Values estimated by a neural network for possibly hypothetical materials.

compound & symmetry & functional & 450 nm reflectance [%] \\
\hline
Ti3Ag2Ni7 & R-3m, No. 166 & ML-r²SCAN & 58.5 \\
La6Ti2Zn3As6Se & R-3m, No. 166 & ML-r²SCAN & 37.5 \\
MoNi5Zn4 & P4/mmm, No. 123 & ML-r²SCAN & 50.1 \\
Nb3MoRu2 & Cmmm, No. 65 & ML-r²SCAN & 61.7 \\
Sr2Y3Ga3Sn2Ir2Ru3 & P-1, No. 2 & ML-r²SCAN & 46.8 \\
Sc5Te8As3Se15 & R3m, No. 160 & ML-r²SCAN+rVV10 & 45.0 \\
Zr2ZnAl6 & C2/m, No. 12 & ML-r²SCAN & 58.5 \\
Zr3Cu2SiSbAs & P4/mmm, No. 123 & ML-r²SCAN & 46.4 \\
Pd2ZrGe & Cmcm, No. 63 & ML-r²SCAN & 49.9 \\
DySi3C & Pm-3m, No. 221 & ML-r²SCAN & 46.8 \\
Hf7ScCuBi & P-4m2, No. 115 & ML-r²SCAN & 50.6 \\
KHg3Sn & P4/nmm & ML-r²SCAN & 59.7 \\